Task: estimate the ML-r²SCAN result for SrPdWO6 [P3].
Answer: electron effective mass 5.9 mₑ

Q: What does ML-r²SCAN+rVV10 give for HgZnS2 [I-42d]?
A: The electron effective mass is 0.124 mₑ.